Machine-learning estimates, not calculations

α-quartz SiO2, one Fe atom in place of a host Si atom in the first coordination shell of one Y atom in place of a host Si atom | estimated HSE06 (remark: shallow levels aren't counted) | ε(-1/-2) − E_V 3.8 eV